# Machine-learning estimates for materials that may not exist (not first-principles results)

We ran ML-r²SCAN on CrPSe in Pca21 and found that its effective mass of electrons is 1.21 m₀.

We ran ML-r²SCAN+rVV10 with HSE06 band edges on tetragonal SmSF(001) on a rhombohedral Sb2Te2Se(0001) substrate (remark: 4f levels left out) and found that its valence band step from the substrate to the film is -2.02 eV.

We ran ML-r²SCAN+rVV10 with HSE06 band edges on cubic SrCl2(110) on a cubic AlP(100) substrate and found that its valence band step from the substrate to the film is -3.15 eV.

When Ir(001) on TaSi2(11−21) (C40 structure) is calculated with ML-r²SCAN+rVV10 (remark: this method failed a lab check), the interface separation energy is 5.46 J m-2.